# Learned estimates of DFT results for known or invented materials (not first-principles results)

MgNi3O4 (112) surface (space group No. 139), from the bulk band edges by ML-DFT (r2SCAN) → E_vac − E_VBM 5.15 eV
RbAgPaTe3 (space group P21/m), (11-1) surface, from the bulk band edges by ML-hybrid DFT (HSE06) → E_vac − E_VBM 4.74 eV
Hg2BeS3 (space group P3m1), (11-20) surface, from the bulk band edges by ML-DFT (r2SCAN) → E_vac − E_VBM 5.69 eV
SiSnO4 (010) surface (space group No. 65), from the bulk band edges by ML-DFT (r2SCAN) → E_vac − E_VBM 8.04 eV
TbI3 (space group R-3), (0001) surface, from the bulk band edges by ML-r²SCAN+rVV10 (remark: 4f levels left out) → E_vac − E_VBM 6.67 eV
SrNb2V2O11 (01-12) surface (space group No. 166), from the bulk band edges by ML-DFT (r2SCAN) → E_vac − E_VBM 9.09 eV
MgMnGeO4 (space group P-1), (011) surface, from the bulk band edges by ML-hybrid DFT (HSE06) → E_vac − E_VBM 5.71 eV
Sc3AlSb4 (space group I-42m), (101) surface, from the bulk band edges by ML-r²SCAN+rVV10 → E_vac − E_VBM 4.62 eV
NaBaAgSiTe4 (100) surface (space group No. 82), from the bulk band edges by ML-DFT (r2SCAN) → E_vac − E_VBM 4.97 eV
GeO2 (10-11) surface (space group No. 180), from the bulk band edges by ML-hybrid DFT (HSE06) → E_vac − E_VBM 9.80 eV
ScBTe3 (space group Cmc21), (010) surface, from the bulk band edges by ML-hybrid DFT (HSE06) → E_vac − E_VBM 5.21 eV
BiLiS2 (101) surface (space group No. 62), from the bulk band edges by ML-r²SCAN+rVV10 → E_vac − E_VBM 5.47 eV
SrSnAs2 (space group Fdd2), (110) surface, from the bulk band edges by ML-DFT (r2SCAN) → E_vac − E_VBM 4.36 eV
Mg2ZrTe4 (010) surface (space group No. 55), from the bulk band edges by ML-hybrid DFT (HSE06) → E_vac − E_VBM 5.43 eV
CsRuO2 (010) surface (space group No. 15), from the bulk band edges by ML-hybrid DFT (HSE06) → E_vac − E_VBM 3.07 eV
HfMg3Zr3V2O16 (11-20) surface (space group No. 161), from the bulk band edges by ML-hybrid DFT (HSE06) → E_vac − E_VBM 8.50 eV
BaInNbO5 (110) surface (space group No. 15), from the bulk band edges by ML-DFT (r2SCAN) → E_vac − E_VBM 5.66 eV
Ag2GdGaO4 (10-10) surface (space group No. 144), from the bulk band edges by ML-hybrid DFT (HSE06) → E_vac − E_VBM 6.35 eV
V2Ag4SnO9 (001) surface (space group No. 18), from the bulk band edges by ML-hybrid DFT (HSE06) → E_vac − E_VBM 6.94 eV
CoInVF6 (space group C2), (001) surface, from the bulk band edges by ML-r²SCAN+U → E_vac − E_VBM 5.32 eV
K2LiAlH6 (01-12) surface (space group No. 166), from the bulk band edges by ML-hybrid DFT (HSE06) → E_vac − E_VBM 3.83 eV
RbK2Sc(PO4)2 (10-11) surface (space group No. 164), from the bulk band edges by ML-hybrid DFT (HSE06) → E_vac − E_VBM 6.32 eV
BaPd2O3 (space group I41/amd), (001) surface, from the bulk band edges by ML-DFT (r2SCAN) → E_vac − E_VBM 3.55 eV
Sn2Ta2O7 (10-1) surface (space group No. 13), from the bulk band edges by ML-DFT (r2SCAN) → E_vac − E_VBM 5.69 eV
SmO2 (100) surface (space group No. 12), from the bulk band edges by ML-DFT (r2SCAN) (remark: 4f levels left out) → E_vac − E_VBM 5.87 eV
beta-ZnMoO4 (111) surface, from the bulk band edges by ML-r²SCAN+U → E_vac − E_VBM 8.03 eV
Ca2Hg(SeO3)3 (001) surface (space group No. 2), from the bulk band edges by ML-r²SCAN+U → E_vac − E_VBM 6.73 eV
RbMgH3 (space group R-3m), (10-11) surface, from the bulk band edges by ML-hybrid DFT (HSE06) → E_vac − E_VBM 4.36 eV
CaMn(CO3)2 (110) surface (space group No. 147), from the bulk band edges by ML-hybrid DFT (HSE06) → E_vac − E_VBM 6.79 eV
I2MoO6 (20-1) surface (space group No. 12), from the bulk band edges by ML-DFT (r2SCAN) → E_vac − E_VBM 6.49 eV
GaVO4 (space group C2/m), (001) surface, from the bulk band edges by ML-DFT (r2SCAN) → E_vac − E_VBM 7.33 eV
CaYF5 (10-1) surface (space group No. 15), from the bulk band edges by ML-hybrid DFT (HSE06) → E_vac − E_VBM 9.92 eV